Rough figures, taken from calculations and perturbed at random

Q: What does approximate HSE06 hybrid DFT give for Ti<sub>Hf</sub>-Sn<sub>Hf</sub> in monoclinic hafnium(IV) oxide (space group #14)?
A: The pair binding energy (E<sub>F</sub> = E<sub>v</sub> + E<sub>g</sub>/2, positive means attraction) is 0.13 eV.

Task: estimate the approximate HSE06 hybrid DFT result for Ga<sub>Al</sub>-C<sub>O</sub> in sapphire (aluminum(III) oxide).
Answer: pair binding energy (C<sub>O</sub>′ + Ga<sub>Al</sub><sup>×</sup> -> (C<sub>O</sub>-Ga<sub>Al</sub>)′, positive means attraction) 0.92 eV

Task: estimate the approximate HSE06 hybrid DFT result for Be on Si's site next to interstitial H in 4H-SiC (space group P63mc).
Answer: pair binding energy (p-type limit, E<sub>F</sub> = E<sub>v</sub>, positive means attraction) 1.86 eV

Task: estimate the approximate HSE06 hybrid DFT result for N<sub>i</sub>-As<sub>N</sub> in wurtzite gallium mononitride (remark: As_N–N_i(-1) is lower with its parts further apart).
Answer: pair binding energy (As<sub>N</sub><sup>×</sup> + N<sub>i</sub>′ -> (As<sub>N</sub>-N<sub>i</sub>)′, positive means attraction) -0.41 eV

Q: What does approximate HSE06 hybrid DFT give for H<sub>i</sub>-In<sub>Si</sub> in diamond cubic elemental silicon (space group #227)?
A: The pair binding energy (In<sub>Si</sub>′ + H<sub>i</sub><sup>•</sup> -> (In<sub>Si</sub>-H<sub>i</sub>)<sup>×</sup>, positive means attraction) is 0.89 eV.

Q: What does approximate HSE06 hybrid DFT give for Si on Zr's site next to interstitial F in monoclinic ZrO2 (space group P21/c) (remark: Si_Zr–F_i can rearrange into a lower defect; F_i can rearrange into a lower defect)?
A: The pair binding energy (Si<sub>Zr</sub><sup>×</sup> + F<sub>i</sub>′ -> (Si<sub>Zr</sub>-F<sub>i</sub>)′, positive means attraction) is 0.66 eV.

Task: estimate the approximate HSE06 hybrid DFT result for Zr on Al's site next to a vacancy of N in wurtzite AlN (space group P63mc).
Answer: pair binding energy (Zr<sub>Al</sub><sup>•</sup> + V<sub>N</sub><sup>•</sup> -> (Zr<sub>Al</sub>-V<sub>N</sub>)<sup>••</sup>, positive means attraction) -0.02 eV